Compound & Space group & System & Functional & Remark & Result \\
\hline
BaSrPt$_2$O$_6$(10$\bar{1}$1) surface & P31m, no. 157 & from the bulk band edges & ML-HSE06 & - & ionization potential 5.58 eV \\
Ca$_6$Mn$_3$Cl$_{14}$ & P31c, no. 159 & - & ML-r²SCAN+U+rVV10 & - & E$_{form}$ -2.32 eV atom⁻¹ \\
CoGeF6 & R-3 & - & ML-HSE06 & - & high-frequency dielectric constant 2.20 \\
amorphous Si82B18 oxynitride with 24% N & - & - & ML-r²SCAN+rVV10 & a learned potential made the glass & formation energy -2.36 eV atom⁻¹ \\
Ga3NiSn3F20 & P4332 & at 300 K & ML-r²SCAN+U & - & lattice thermal conductivity κ$_l$ in the absence of isotopic disorder 1.29 W/m·K \\
C18H14Cl2PdS2 & P-1 & - & ML-r²SCAN+rVV10 & - & effective hole mass 10.5 mₑ \\
P63/mmc Ti3SiC2(0001) on P42/mnm ZnSb2O6(101) & - & - & ML-r²SCAN+rVV10 with HSE06 band edges & this method failed a lab check & n-SBH -0.49 eV \\
SrMg$_2$Bi$_2$(0001) on a rhombohedral Al$_2$O$_3$(11$\bar{2}$3) substrate & - & - & ML-r²SCAN+rVV10 with HSE06 band edges & - & VBO (SrMg$_2$Bi$_2$ − Al$_2$O$_3$) 4.98 eV \\
Nb$_{21}$S$_8$(100)/tetragonal BaTiO$_3$(100) & - & - & ML-r²SCAN+rVV10 & this method failed a lab check & work of interfacial separation 2.40 J/m2 \\
Hf6ThZrO16 & I-42m & - & ML-r2SCAN & - & predicted energy gap 5.07 eV \\
C$_{12}$H$_{18}$F$_{12}$FeO$_6$P$_2$ & R$\bar{3}$, no. 148 & - & ML-r²SCAN+rVV10 & - & predicted energy gap 2.63 eV \\
YbTi$_2$Al$_{20}$ & Fd$\bar{3}$m, no. 227 & - & ML-r2SCAN & - & shear modulus 64 GPa \\